Hg3Zn2Be6MgTe12 [C2/m], V(Mg) defect, in the growth regime where the defect forms most readily
functional: ML-r2SCAN+rVV10 with HSE06 band edges
remark: further charges may be stable
formation energy (EF = Eg/2): 0.08 eV